PtGaBa in F-43m, (111) surface / ML-r²SCAN / γ_surf 0.4 J m⁻²